BeHgCd₂Te₄ (I-42m) / ML-HSE06 with spin-orbit coupling / estimated VBM–CBM gap 1.32 eV